At the ML-r2SCAN+rVV10 level, a-Ta–Ag–Sn–Se (41 at.% Ta, 13 at.% Ag, 7 at.% Sn and 39 at.% Se) (remark: a learned potential made the glass) shows a density ρ of 9.97 g/cm3.
At the ML-HSE06 on a learned potential's paths level, Sr interstitial migration in SrZr$_2$O$_5$ in P2$_1$/c (ion charge: 2, path: the easiest) shows an activation barrier for hopping of 1.44 eV.
At the ML model of a dielectric-dependent hybrid+SOC level, the interface of β-Al$_{0.25}$In$_{0.25}$Ga$_{1.5}$O$_3$ with β-Al$_{1.25}$In$_{0.5}$Ga$_{0.25}$O$_3$ on β-In$_2$O$_3$($\bar{2}$01) (remark: this method failed a lab check) shows a valence band discontinuity ΔE$_v$ (positive if higher in β-Al$_{0.25}$In$_{0.25}$Ga$_{1.5}$O$_3$) of 0.20 eV.
At the ML-DFT (r2SCAN) level, Mg3V2O8 in Cmce (remark: without LO-TO splitting) shows an ω$_{max}$(Γ) of 925 cm-1.
According to ML-r2SCAN+rVV10, an isolated Cr impurity in elemental antimony in R$\bar{3}$m has a ΔH$_{sol}$ (elemental solute reference) of 1.01 eV.
According to ML-r2SCAN+U, dibarium titanate in P2$_1$/c has a K$_0$ of 70 GPa.
At the ML-hybrid DFT (HSE06) level, NaLi$_3$Mg$_2$Cd$_2$F$_{12}$ in P2$_1$/c shows an electronic contribution to the dielectric constant of 2.10.
According to ML-hybrid DFT (HSE06), the (010) surface of CrVRuO7 in P-1 (from the bulk band edges) has an E$_{vac}$ − E$_{VBM}$ of 7.87 eV.
At the ML-DFT (r2SCAN) level, Ti$_6$Ga$_2$As in P$\bar{6}$2m (remark: without LO-TO splitting) shows an ω$_{max}$(Γ) of 331 cm-1.
According to ML-r2SCAN+rVV10, CuCo$_2$InS$_4$ in Pmm2 has a hole effective mass of 1.81 m₀.
At the ML-hybrid DFT (HSE06) level, V$_\text{Ag}$ in Li$_4$In$_3$Fe$_3$Ag$_2$S$_{12}$ in I$\bar{4}$ (remark: further charges may be stable) shows an acceptor ionization energy (0/−) of 0.32 eV.
According to ML-r2SCAN+rVV10, the (101) surface plane of C$_8$H$_7$O$_2$RbTe in P2$_1$/c (from the bulk band edges) has an E$_{vac}$ − E$_{VBM}$ of 4.62 eV.
According to ML-DFT (r2SCAN), LaScNi$_2$B$_2$C$_2$ in P4mm has a K$_0$ of 162 GPa.
According to ML-DFT (r2SCAN), MgTa$_2$Rh$_3$In$_3$ in Cc has a K$_0$ of 153 GPa.
At the ML-r2SCAN+rVV10 with HSE06 band edges level, Sb$_\text{Te}$ in indium(II) telluride in P6$_3$/mmc (remark: further charges may be stable) shows an acceptor ionization energy (0/−) of 0.03 eV.
According to ML-hybrid DFT (HSE06), PdTi$_2$S$_6$ in C2/m has an estimated energy band gap of 0.43 eV.